Machine-learning estimates, not calculations

ML-estimated HSE06 hybrid DFT run on GaAs, iron-lanthanum pair (FeGa–LaGa) (remark: shallow levels aren't counted) finished: trap level E_t − E_v (0/−) = 0.52 eV